Rough figures, taken from calculations and perturbed at random.

Estimated lowest total energy found for defects 5.45 Å apart minus that of the nearest pair in the -1 charge state for the Ge_Si–B_Si pair in diamond cubic silicon (Fd-3m, cubic) (approximate DFT (r2SCAN)): 0.15 eV.
The lowest total energy found for defects 4.49 Å apart minus that of the nearest pair in the +2 charge state for the Si_Ga–Cl_O pair in β-gallium oxide, according to approximate DFT (r2SCAN), is -0.7 eV.
In the approximate DFT (r2SCAN) description of the O_N–Hf_Al pair in w-aluminum nitride, the lowest total energy found for defects 3.64 Å apart minus that of the nearest pair in the +2 charge state is about -0.24 eV.
Using approximate DFT (r2SCAN), we find that the lowest total energy found for defects 3.74 Å apart minus that of the nearest pair in the +1 charge state for the F_N–Ca_Ga pair in wurtzite gallium nitride (P6_3mc, hexagonal) is 1.41 eV.
According to approximate DFT (r2SCAN), the lowest total energy found for defects 4.52 Å apart minus that of the nearest pair in the +2 charge state for the P_Si–As_Si pair in diamond cubic silicon equals about -0.5 eV.
When Ga on Ge's site next to a vacancy of O in rutile GeO2 (P42/mnm) is treated with approximate DFT (r2SCAN), the lowest total energy found for defects 3.45 Å apart minus that of the nearest pair in the +1 charge state is 0.3 eV.
Applied to the Mg_Hf–F_O pair in polar orthorhombic hafnium oxide (Pca2_1, orthorhombic), approximate DFT (r2SCAN) gives the lowest total energy found for defects 4.34 Å apart minus that of the nearest pair in the -1 charge state as about 0.6 eV.
The predicted lowest total energy found for defects 5.87 Å apart minus that of the nearest pair in the 0 charge state for the Si_Ga–Be_Ga pair in CuAu-type In0.5Ga0.5As (ordered alloy structure) (remark: Be_Ga–Si_Ga(0) can rearrange into a lower defect), using approximate DFT (r2SCAN), is 0.30 eV.
For the S_As–Be_Ga pair in CuAu-I ordered In0.5Ga0.5As (ordered alloy structure), we find the approximate DFT (r2SCAN) lowest total energy found for defects 5.01 Å apart minus that of the nearest pair in the 0 charge state to be 0.1 eV.
